Values estimated by a neural network for real and hypothetical materials:

magnesium orthogermanate in Pnma, neutral vacant O site (Va_O), O-rich / ML-r2SCANh / defect formation energy: 4.33 eV
Zn3W5 in I4/mcm, neutral vacant W site (Va_W), W-rich / ML-r²SCAN / defect formation energy: 1.83 eV
Cd3IrO6 in R-3, neutral Cd vacancy, Cd-rich / ML-r2SCAN+U / defect formation energy: 4.58 eV
Ag2Ti3N2 in P6_3/mmc, neutral vacant Ag site (Va_Ag), Ag-rich / ML-r²SCAN / defect formation energy: 0.68 eV
PtBeBN in P4/nmm, neutral vacant Pt site (Va_Pt), Pt-rich / ML-r²SCAN / defect formation energy: 2.12 eV
Mn4CuS8 in F-43m, neutral vacant Mn site (Va_Mn), Mn-rich / ML-r²SCAN / defect formation energy: 3.73 eV
MgHg2Se3 in Cc, neutral vacant Se site (Va_Se), Se-rich / ML-r2SCAN+rVV10 / defect formation energy: 1.82 eV
Fe3Ge in P-6m2, neutral vacant Ge site (Va_Ge), Ge-rich / ML-r²SCAN / defect formation energy: 1.45 eV
Al3CrO6 in R-3, neutral Al vacancy, Al-rich / ML-r2SCAN+U / defect formation energy: 10.54 eV
MgPdO2 in R-3m, neutral vacant Pd site (Va_Pd), Pd-rich / ML-r2SCAN+U / defect formation energy: 1.51 eV
orthorhombic magnesium tin nitride, neutral vacant Mg site (Va_Mg), Mg-rich / ML-r²SCAN / defect formation energy: 7.20 eV
Nb8V4Si2Mo6C9 in Pmc21, neutral C vacancy, C-rich / ML-r²SCAN / defect formation energy: 0.95 eV
CuVO4 in Imma, neutral V vacancy, V-rich / ML-r²SCAN / defect formation energy: 11.51 eV
Zr2MgLi2N4 in P3m1, neutral vacant N site (Va_N), N-rich / ML-r²SCAN / defect formation energy: 3.75 eV
MgNaN in Pnma, neutral vacant N site (Va_N), N-rich / ML-r²SCAN / defect formation energy: 3.12 eV
IrCr2Se5 in P2_1/m, neutral vacant Se site (Va_Se), Se-rich / ML-r2SCAN+rVV10 / defect formation energy: 2.29 eV